Output of a DFT surrogate for real and hypothetical materials:

Q: What does ML-r²SCAN+rVV10 with HSE06 band edges give for P-3m1 ZrTe2(0001) on P21/c SrBiO3(011) (remark: this method failed a lab check)?
A: The Schottky barrier to the conduction band is 0.63 eV.

Task: estimate the ML-r²SCAN+rVV10 result for a (110)-oriented surface of HfTi2O6 (hafnium titanium oxide) in Pbcn.
Answer: surface energy γ 1.51 J m-2